Surrogate-model predictions

| crystal | method | remark | work of interfacial separation [J/m^2] |
|---|---|---|---|
| R-3c GaF3(10-14) on Cmcm Al2TiO5(010) | ML-predicted r2SCAN+rVV10 | - | 1.48 |
| film of Ir3Si(101) on MoC(10-10) | ML-predicted r2SCAN+rVV10 | - | 4.32 |
| film of VNi3(101) on Ge(111) | ML-predicted r2SCAN+rVV10 | this method failed a lab check: work of separation | 3.62 |
| film of GaSb(110) on CdGeAs2(101) | ML-predicted r2SCAN+rVV10 | - | 0.69 |
| film of β-W(110) on Nb(110) | ML-predicted r2SCAN+rVV10 | - | 4.97 |
| film of Rh(100) on Ru2B3(10-12) | ML-predicted r2SCAN+rVV10 | - | 4.89 |
| film of ThSe2(101) on GeSe(100) | ML-predicted r2SCAN+rVV10 | - | 0.29 |
| Im-3m Li(110) on I4/mmm Ba3In2O6(001) | ML-predicted r2SCAN+rVV10 | this method failed a lab check: work of separation | 1.06 |
| film of Al4C3(0001) on cubic CuI(111)A | ML-predicted r2SCAN+rVV10 | - | 0.41 |
| film of YNi2(100) on BaSe3(001) | ML-predicted r2SCAN+rVV10 | this method failed a lab check: work of separation | 3.71 |
| film of YAg(110) on AuSn(10-11) | ML-predicted r2SCAN+rVV10 | - | 2.31 |
| film of YSi(010) on Li2O(111) | ML-predicted r2SCAN+rVV10 | this method failed a lab check: work of separation | 0.69 |
| Pbcn W2C(010) on I41/amd WB(001) | ML-predicted r2SCAN+rVV10 | - | 5.12 |
| film of ZrSiSe(001) on SrGd2O4(001) | ML-predicted r2SCAN+rVV10 | this method failed a lab check: work of separation | 0.47 |
| film of Mo2C(010) on rhombohedral LaAlO3(0001) | ML-predicted r2SCAN+rVV10 | this method failed a lab check: work of separation | 2 |
| film of Pd7Se4(100) on Rh(100) | ML-predicted r2SCAN+rVV10 | - | 3.12 |